# A fitted model's guesses

Compound; Symmetry; Case; Functional; Remark; Defect formation energy of the +1 charge state for E_F at the valence band edge [eV]
ZnSnP2; I-42d, #122; hafnium-for-tin substitution (Hf_Sn), under the most favorable growth conditions for the defect; ML-r2SCAN with HSE06 band edges; further charges may be stable; 2.28
MgAs4; P4_12_12, #92; sulfur-for-arsenic substitution (S_As), under the most favorable growth conditions for the defect; ML-r2SCAN with HSE06 band edges; further charges may be stable; 0.88
Sc2O3; C2/m; Mn on Sc's site, in the growth that favours it most; ML-r2SCAN with HSE06 band edges; further charges may be stable; -1.87
LiSiSe3; R-3; P on Se's site, in the growth that favours it most; ML-r2SCAN+rVV10 with HSE06 band edges; further charges may be stable; 0.94
BiSbO4; C2/c, #15; tin-for-bismuth substitution (Sn_Bi), under the most favorable growth conditions for the defect; ML-r2SCAN with HSE06 band edges; further charges may be stable; 0.03
TeO2; P4_12_12, #92; chlorine-for-oxygen substitution (Cl_O), under the most favorable growth conditions for the defect; ML-r2SCAN with HSE06 band edges; further charges may be stable; -0.71
CaAc2Te2S3; R-3c; Mg on Ac's site, in the growth that favours it most; ML-r2SCAN+rVV10 with HSE06 band edges; further charges may be stable; 1.50
HgIn4Sb4Se; R3m; In on Hg's site, in the growth that favours it most; ML-r2SCAN+rVV10 with HSE06 band edges; further charges may be stable; -0.07
AlN; P4_2/mnm, #136; carbon-for-nitrogen substitution (C_N), under the most favorable growth conditions for the defect; ML-r2SCAN with HSE06 band edges; further charges may be stable; 1.31
BaAu3GaS4; P4_2/mnm, #136; antisite gold on the barium sublattice (Au_Ba), under the most favorable growth conditions for the defect; ML-r2SCAN with HSE06 band edges; further charges may be stable; 1.62
LaPS4; I4_1/acd, #142; europium-for-lanthanum substitution (Eu_La), under the most favorable growth conditions for the defect; ML-r2SCAN+rVV10 with HSE06 band edges; further charges may be stable; -0.10
SrZrN2; I4_1/amd, #141; oxygen-for-nitrogen substitution (O_N), under the most favorable growth conditions for the defect; ML-r2SCAN with HSE06 band edges; further charges may be stable; -1.43
CsTaB2O6; Pmn2_1, #31; interstitial oxygen (O_i), under the most favorable growth conditions for the defect; ML-r2SCAN with HSE06 band edges; further charges may be stable; 0.74
Ba3ZnNb2O9; P-3m1, #164; hydrogen interstitial defect (H_i), under the most favorable growth conditions for the defect; ML-r2SCAN with HSE06 band edges; further charges may be stable; -1.75
CdGeAsP; Cc, #9; erbium-for-cadmium substitution (Er_Cd), under the most favorable growth conditions for the defect; ML-r2SCAN with HSE06 band edges; further charges may be stable; 1.32
Ba3In2P4; Pnnm, #58; indium vacancy (V_In), under the most favorable growth conditions for the defect; ML-r2SCAN+rVV10 with HSE06 band edges; further charges may be stable; 1.24